Properties predicted by machine learning for materials that may not exist (not first-principles results).

Ge2Ga2Se5 in No. 164 | ML-HSE06 with spin-orbit coupling | predicted band-gap energy 0.6 eV
monoclinic potassium erbium tungstate | ML-r2SCAN+U | B0 105 GPa
MnFeIn5 in No. 123 | ML-r²SCAN | predicted band-gap energy 0.0 eV
Al-Sn-O glass (cation ratio Al:Sn = 52:48) | ML-r2SCAN+rVV10 (remark: a learned potential made the glass) | Young's modulus 150 GPa
B22.8Al15.2Ca9.5O24.1N28.3 glass | ML-r²SCAN (remark: a learned potential made the glass) | static dielectric constant 9
FeSbSe in No. 14, Li_i | ML-r2SCAN with HSE06 band edges (remark: further charges may be stable) | (+1/0) donor level above the valence band 1.2 eV
K2Au2SnS4 in No. 2, N_S | ML-r2SCAN+rVV10 with HSE06 band edges (remark: further charges may be stable) | acceptor ionization energy (0/−1) 1.6 eV
LiU3Ti7V7S3O34 in No. 1 | ML-r2SCAN+U (remark: without LO-TO splitting) | highest Γ-point phonon frequency 870 1/cm
Ba3CuAg in C2/m, (100) surface | ML-r2SCAN+rVV10 | surface energy 0.4 J m⁻²
In0.5625Ga0.4375As0.9375P0.0625/AlAsP (P fraction 0.875) heterojunction (substrate: GaSb(001)) | ML-HSE06 + SOC (remark: this method failed a lab check) | barrier height for electrons going from In0.5625Ga0.4375As0.9375P0.0625 to AlAs0.125P0.875 0.4 eV
BaY2Se4 in No. 62 | ML-r²SCAN (remark: without LO-TO splitting) | highest Γ-point phonon frequency 226 1/cm
Bi16Zr7SnO40 in No. 8, (112) slab | ML-r²SCAN | E_vac − E_VBM 5.7 eV
Er12Si4Sn2Se9O21 in No. 4 | ML-r²SCAN | average electron effective mass 0.9 m_e
gallium phosphide (GaP) in No. 216, Fe_Ga | ML-HSE (remark: further charges may be stable) | acceptor ionization energy (0/−1) 0.7 eV
tungsten(110)/sodium chloride (110) interface | ML-r2SCAN+rVV10 (remark: this method failed a lab check) | interface separation energy 0.6 J m⁻²
amorphous Ni71Ta20Co9 | ML-r²SCAN (remark: a learned potential made the glass) | formation energy -0.1 eV per atom